Estimates, from a fitted model

For each compound: ML-estimated T_m [kelvin]; ML-estimated rigidity [gigapascals]
Y4Ge4Mn is 1881 57
Yb7K2 is 827 6.2
Sn2Mo (Fddd, no. 70) is 1452 59
As3Co2Li3 is 1139 31.9
AgSb0.85As0.15S2 is 770 12.0
CaCsI3 is 925 6.7
Sn2Ge is 658 27.8
HgTl3SmCsCl9 is 709 8.6
DyCdKTe3 is 1278 13.2
Mn3CoAs2 is 1245 46.5
RhSnMn is 1360 37.3
FeO3 is 441 12.4
SnAg2FeSe4 is 978 14.7
C8Gd26Sn9 is 1976 52
CaClI (Pnma, no. 62) is 993 9.2
Cs0.8K0.2Cl is 888 8.9